amorphous Si76In13Lu11 oxide by ML-r2SCAN (remark: a learned potential made the glass) => zero-frequency dielectric constant 5.9
amorphous Si0.64Sc0.36O1.82 by an ML model of a learned potential => density 2.7 g/cm3